Estimates, from a fitted model

ML-estimated energy gap [eV]
K2CdGeTe4, 1.37
Bi₀.₉₆Sb₁.₀₄Se₃ (Pnma, orthorhombic), 0.87
Dy₁.₄₈La₀.₅₂Ti₂O₇, 3.49
InCuTiSe₃, 0.47